Estimates, from a fitted model

Thanks — so Fe2As2Ir has an ML-estimated work function of 5.1 electron volts, right?
ML-estimated bulk modulus K of Ce5Si14Ni8Pt at 300 K: 126 gigapascals
entry: AgSb(PSe3)2 | ML-estimated highest Raman-active frequency | 55.4 meV
LiLa4Co4Si3O17 is associated with an ML-estimated bulk modulus of 126 GPa.
Na9NO3 — ML-estimated band gap: 2.5 eV
In what follows, the ML-estimated bulk modulus K of NdFeAsO0.86F0.14 is taken as 106 GPa.
The ML-estimated band gap energy shown by Ba3Cr2(PS4)4 is 2.10 eV.
The ML-estimated band gap of La3CeP4 is 0.04 eV at ambient temperature.